Surrogate-model predictions

| crystal | case | functional | remark | trap level Et − Ev (+/2+) [eV] |
|---|---|---|---|---|
| Si | Cr in an interstitial position next to P on a lattice site | ML-HSE | shallow levels aren't counted | 0.57 |